These calculated values have been blurred a little, so none is exact.

[approximate r2SCAN meta-GGA] The (-2/-3) charge transition level above the VBM for a nearest-neighbor Sc$_\text{Zr}$–Si$_\text{Zr}$ pair in monoclinic ZrO$_{2}$ (P2$_{1}$/c, no. 14) (remark: some electrons of Sc_Zr–Si_Zr(-2) may be the host's own; some electrons of Sc_Zr–Si_Zr(-3) may be the host's own) is 4.26 eV.
Using approximate r2SCAN meta-GGA, we find that the (+1/0) charge transition level above the VBM for a nearest-neighbor B$_\text{Si}$–Mg$_\text{Si}$ pair in β-Si$_{3}$N$_{4}$ (P6$_{3}$/m, no. 176) (remark: the host may rearrange around B_Si–Mg_Si(+1)) is about -0.35 eV.
Turning to F on O's site next to Si on Hf's site in HfSiO4 (I41/amd), the approximate r2SCAN meta-GGA (0/-1) charge transition level above the VBM amounts to about 4.08 eV.
Method: approximate HSE06 hybrid DFT; property: (+1/0) charge transition level above the VBM; structure: a nearest-neighbor Ca$_\text{Ga}$–Ti$_\text{Ga}$ pair in beta-Ga$_{2}$O$_{3}$; value: about 0.5 eV.
Estimated (-1/-3) charge transition level above the VBM for a vacancy of O next to interstitial H in alpha-Al2O3 (R-3c) (approximate PBE0): 8.33 eV.
Note on As on Ga's site next to Cu on Ga's site in zinc-blende GaAs (F-43m) (remark: at or just beyond a band edge in HSE06): (-1/-2) charge transition level above the VBM with approximate HSE06 hybrid DFT is 0.88 eV.
In this work, the (+3/+2) charge transition level above the VBM for the point defect N$_\text{O}$ in sapphire (Al$_{2}$O$_{3}$) at the approximate r2SCAN meta-GGA level is about 0.4 eV.
Q: What is the approximate PBE0 (-2/-4) charge transition level above the VBM for a nearest-neighbor Sr$_\text{Hf}$–V$_\text{O}$ pair in ordered Hf$_{0.5}$Zr$_{0.5}$O$_{2}$ (Pc, no. 7, long-range-ordered alloy)? A: 5.9 eV.
Density functional theory with approximate HSE06 hybrid DFT puts the (+6/+5) charge transition level above the VBM for a nearest-neighbor N$_\text{O}$–Cu$_\text{i}$ pair in monoclinic HfO$_{2}$ (remark: the host may rearrange around N_O–Cu_i(+6); N_O–Cu_i(+6) may not be converged; N_O–Cu_i(+5) may not be converged) at about 1.07 eV.
If you need the (-1/-2) charge transition level above the VBM for a nearest-neighbor Sr$_\text{Hf}$–Ta$_\text{Hf}$ pair in ordered Hf$_{0.5}$Zr$_{0.5}$O$_{2}$ (Pc, no. 7, long-range-ordered alloy), approximate PBE0 gives 4.69 eV.
The approximate HSE06 hybrid DFT value of the (+2/+1) charge transition level above the VBM for a nearest-neighbor Cl$_\text{C}$–F$_\text{i}$ pair in 4H-SiC is about 2.08 eV.
Note that the approximate PBE0 (+2/0) charge transition level above the VBM for a nearest-neighbor Ca$_\text{Zr}$–La$_\text{Zr}$ pair in monoclinic ZrO$_{2}$ (P2$_{1}$/c, no. 14) (remark: the host may rearrange around Ca_Zr–La_Zr(+2); the host may rearrange around Ca_Zr–La_Zr(0)) is 0.81 eV.
If you need the (0/-1) charge transition level above the VBM for a nearest-neighbor Zr$_\text{Hf}$–V$_\text{Hf}$ pair in monoclinic HfO$_{2}$ (remark: the host may rearrange around Zr_Hf–v_Hf(0); the host may rearrange around Zr_Hf–v_Hf(-1)), approximate r2SCAN meta-GGA gives about 0.92 eV.
We report the approximate HSE06 hybrid DFT (-3/-4) charge transition level above the VBM for W on Hf's site next to a vacancy of Hf in HfZrO4 (Pc, an ordered alloy) (remark: W_Hf–v_Hf(-4) may not be converged; W_Hf–v_Hf can rearrange into a lower defect; a level of W_Hf–v_Hf may be missing) as about 3.99 eV.
The approximate HSE06 hybrid DFT data give the (+2/+1) charge transition level above the VBM for a nearest-neighbor F$_\text{O}$–V$_\text{O}$ pair in rhombohedral perovskite LaAlO$_{3}$ as about 4.1 eV.
